A fitted model's guesses for known or invented materials:

| Compound | Method | n-SBH [eV] |
|---|---|---|
| Ni (111) bonded to scheelite-structured HfGeO₄ (112) | ML-r2SCAN+rVV10 with HSE06 band edges | 2.9 |
| Pd (111) bonded to zircon-structured YVO₄ (110) | ML-r2SCAN+rVV10 with HSE06 band edges | 0.8 |
| Ag (001) bonded to rutile-structured MgF₂ (100) | ML-r2SCAN+rVV10 with HSE06 band edges | 2.2 |
| Fe (110) bonded to SrO-terminated cubic perovskite-structured SrTiO₃ (001) | ML-r2SCAN+rVV10 with HSE06 band edges | 0.3 |
| TiAl(101) on BaSO4(001) (baryte structure) | ML-r2SCAN+rVV10 with HSE06 band edges | 3.0 |
| RuAl (110) bonded to pseudobrookite-structured Ta₃N₅ (011) | ML-r2SCAN+rVV10 with HSE06 band edges | 0.3 |
| Pt3Sn(111) on CaO(110) (rock salt structure) | ML-r2SCAN+rVV10 with HSE06 band edges | 2.5 |
| Cd (0001) bonded to orthorhombic perovskite-structured LaInO₃ (001) | ML-r2SCAN+rVV10 with HSE06 band edges | 1.5 |
| In (101) bonded to orthorhombic perovskite-structured YAlO₃ (001) | ML-r2SCAN+rVV10 with HSE06 band edges | 3.2 |
| CuPd (110) bonded to litharge-structured PbO (001) | ML-r2SCAN+rVV10 with HSE06 band edges | 0.8 |
| Ni (111) bonded to monazite-structured LaPO₄ (010) | ML-r2SCAN+rVV10 with HSE06 band edges | 3.6 |
| Ag (111) bonded to rock salt-structured BaO (110) | ML-r2SCAN+rVV10 with HSE06 band edges | 1.3 |